Approximate values from a learned model for materials that may not exist (not calculations):

Calculations on monoclinic ZrHf5N6 (space group C2/m, #12) with ML-HSE yield an estimated E_gap of 0.0 eV.
Calculations on monoclinic Sr9Sc4Zn3Sn6O30 (space group C2/c, #15) with ML-HSE yield an estimated E_gap of 4.4 eV.
With ML-HSE, we obtain for trigonal Ac3Y3Sn2Te4 (space group P-3, #147) an estimated E_gap of 0.0 eV.
Calculations on orthorhombic La2OS2 (space group Cmc2_1, #36) with ML-HSE yield an estimated E_gap of 3.1 eV.
With ML-DD-RSH-CAM with spin-orbit coupling, we obtain for monoclinic Y3BiO6 (space group P2_1/m, #11) an estimated E_gap of 4.3 eV.
With ML-HSE, we obtain for cubic SrReO3 (space group Pm-3m, #221) an estimated E_gap of 2.3 eV.
Calculations on monoclinic NbGeSiAs3 (space group Cc, #9) with ML-HSE yield an estimated E_gap of 0.4 eV.
With ML-HSE, we obtain for NaBi3O4Cl2 (space group Amm2) an estimated E_gap of 3.5 eV.